Estimates, from a fitted model

# ML-estimated compression modulus [GPa]; ML-estimated Young modulus [GPa]
Na₁.₀₀₂Al₀.₉₉₃₃Fe₀.₀₃₀₇Si₁.₉₇₉O₆ 140, 210
P2 Te3 28, 44
B8 Nd2 Ru7 220, 260
CaFeSi4O10 100, 100
Cs2Al4CoH2C4O 62, 90
thallium(III) sulfide 24, 26
Cu1 Pd1 Pt1 Zn1 180, 170
Co2 H9 La1 54, 100
Ce3 Ga1 O3 100, 120
cubic Co₀.₉₂Au₀.₀₈In₂ (#225) 100, 130
Li15Ge4 29, 52
In1 S2 52, 60
Mn₀.₈Pt₀.₂O 160, 150
Ca2 Mg1 O4 120, 160
Ba₂.₅₅Sr₀.₄₅MoNbO₈.₅ 74, 110
Ge24 Ru4 100, 140
I41/amd WTiO4 220, 250
AlRh3 220, 240
Cr1 Ge1 S4 31, 57
Ni1 Pt1 V1 220, 290
Al2 F30 K9 Ta3 29, 39
Ge1 O12 Sr4 Te3 53, 71
YMn3AgSe8 55, 60
ordered Ti₀.₇₅Hf₀.₂₅N 290, 440